# Neural-network predictions for materials that may not exist

Within ML-r²SCAN with HSE06 band edges, Se at the O position (SeO) in potassium tetrathionate (space group Cc) (Δμ at the growth limit of lowest defect ΔHf) (remark: further charges may be stable) is found to have a formation energy for EF in the middle of the band gap of 1.2 eV.
amorphous Ta54Bi28Ti18 oxide was studied in ML-r2SCAN (remark: a learned potential made the glass), where its ε(0) equals 24.
Within ML-r²SCAN+U+rVV10, Mn5Tl2F12 (space group Ccc2) is found to have a G-modulus of 18 GPa.
Within ML-r2SCAN, the ruthenium–tungsten anti-site defect pair in RuW3 (space group Fm-3m) (charge: 0) is found to have a ΔE for site exchange of a nearby atom pair of -0.2 eV.
the amorphous SiO2/HfO2 interface modified by an oxide layer of 75 at.% Sn and 25 at.% W on a cation basis was studied in ML-r2SCAN (remark: a learned potential made the glass; this method failed a lab check; the HfO2 is largely crystalline), where its threshold voltage shift equals -0.13 V.
DyCu2In (space group P6_3/mmc) was studied in ML-r2SCAN (remark: 4f levels left out), where its predicted band-gap energy equals 0.0 eV.
Within ML-r²SCAN+D3, glassy Ge–Si–Te (30 at.% Ge, 12 at.% Si and 58 at.% Te) (remark: a learned potential made the glass) is found to have a ΔEf of 0.0 eV per atom.
a Pt2Ga3/In2AsP(110) stack was studied in ML-r²SCAN with HSE06 band edges (remark: this method failed a lab check), where its ΦBn equals 0.0 eV.
Within ML-HSE06, HgSbP (space group C2) is found to have a predicted band-gap energy of 0.1 eV.
Within ML-r²SCAN with HSE06 band edges, Nb3Ir on AlGaN2(000-1) (remark: this method failed a lab check) is found to have a ΦBn of 1.8 eV.
the Ga0.375In0.625P/Al0.625Ga0.375As0.9375Sb0.0625 heterojunction, coherently strained to (001)-oriented GaAs0.5P0.5 was studied in ML-HSE06 + SOC (remark: this method failed a lab check), where its conduction band offset of the second layer with respect to the first layer equals 0.0 eV.
Within ML-r²SCAN+rVV10, SrLi5Mo2Te3Se4 (space group P312) is found to have a bulk modulus K of 41 GPa.